Estimates, from a fitted model

Columns: ML-estimated electron affinity [electronvolts]; ML-estimated formation enthalpy [eV/atom]; ML-estimated thermal conductivity λ [W/(cm K)]; ML-estimated volume per atom [Å³]
Br6MnRb4: 1.23, -1.85, 0.0075, 36.3
Ba₂CuS₆Sn₂: 3.46, -1.25, 0.0076, 26.1
Pa-3 Al0.637Ir0.273Te2: 4.30, -0.44, 0.0148, 28.4
Li₈Sb₄Sn: 3.19, -0.57, 0.0189, 21.5
Fm-3m CsBiO2: 1.09, -1.44, 0.0101, 23.7
CaNb6Ni12O28: 3.50, -2.09, 0.0353, 10.59
P2₁/c Cl₄Ga: 3.69, -1.21, 0.0143, 29.6
P2₁/c KO₂Tl: 3.91, -1.21, 0.0309, 15.77